Within ML-r²SCAN+U, orthorhombic Ca3La2BiCu3FeO12 (space group Amm2) is found to have a separation of the two highest valence bands in the VBM spin channel of 0.12 eV. Within ML-DFT (r2SCAN), tetragonal SrSiIrO6 (space group I41/amd) is found to have a separation of the two highest valence bands in the VBM spin channel of 0.02 eV. Within ML-r²SCAN+rVV10, triclinic C26H22CuCl4O10 (space group P-1) is found to have a separation of the two highest valence bands in the VBM spin channel of 0.40 eV. NiMoF6 (space group R-3) was studied in ML-r²SCAN+U, where its separation of the two highest valence bands in the VBM spin channel equals 0.00 eV. Within ML-r²SCAN+rVV10, monoclinic K2CaUTe4 (space group P2/m) is found to have a separation of the two highest valence bands in the VBM spin channel of 0.18 eV. K2ScPuO6 (space group Fm-3m) was studied in ML-DFT (r2SCAN), where its separation of the two highest valence bands in the VBM spin channel equals 0.00 eV. rhombohedral Tl2VAm3O12 (space group R-3m) was studied in ML-DFT (r2SCAN), where its separation of the two highest valence bands in the VBM spin channel equals 0.05 eV. NaLi2CeCl6 (space group R3) was studied in ML-DFT (r2SCAN), where its separation of the two highest valence bands in the VBM spin channel equals 1.85 eV.